ML estimates for real and hypothetical materials (not calculations)

| Crystal | Symmetry | Case | Functional | Ionization energy [eV] |
|---|---|---|---|---|
| ordered Cs0.5K0.5In2S3 | P-1 | (100) facet | ML-r²SCAN+rVV10 | 4.97 |
| Sr3Zr2O7 | P-3m1 | (0001) surface | ML-r²SCAN+rVV10 | 4.42 |
| BiCoO3 | Pna21 | (010) surface | ML-r²SCAN+U | 5.87 |
| Ba5As2O2 | I4_122 | (101) facet | ML-r2SCAN meta-GGA | 2.33 |